Surrogate-model predictions for real and hypothetical materials (not calculations):

- hexagonal InPSeSi (P6<sub>3</sub>mc, hexagonal): ML-r2SCAN electronic permittivity by r2SCAN 8.4
- monoclinic Ba<sub>2</sub>Bi<sub>2</sub>In<sub>3</sub>O<sub>5</sub>Te<sub>7</sub> (Cm, monoclinic): ML-r2SCAN+rVV10 estimated band gap 0.00 eV